Compound	Symmetry	System	Method	Work function [eV]
Fe6AlGe	P4/mmm	(112) surface	ML-r2SCAN meta-GGA	4.71
Pd7Cu14Fe4In49Al3(110) surface	P4/nmm, tetragonal	-	ML-r2SCAN meta-GGA	4.22
TcLaSi(112) surface	Imma, orthorhombic	-	ML-r2SCAN meta-GGA	3.15
K3Pt4Sn4	I-43m	(100) surface	ML-r2SCAN meta-GGA	2.98
AgCu3(201) surface	C2/m, monoclinic	-	ML-r2SCAN meta-GGA	4.49
AlCu2Pt4Nb(111) surface	P4/mmm, tetragonal	-	ML-DFT (PBEsol)	4.79
Co2Ni(110) surface	Immm, orthorhombic	-	ML-r2SCAN meta-GGA	4.99
V3TaZr5(11-22) surface	P63/mcm, hexagonal	-	ML-r2SCAN meta-GGA	3.66
AlTi3C(211) surface	Pm-3m, cubic	-	ML-DFT (PBEsol)	3.62
Au5V(21-30) surface	P6322, hexagonal	-	ML-r2SCAN+rVV10	4.94
Pd4PtB	C2/m	(10-1) surface	ML-r2SCAN meta-GGA	4.92
SnInLi(110) surface	F-43m, cubic	-	ML-r2SCAN meta-GGA	3.99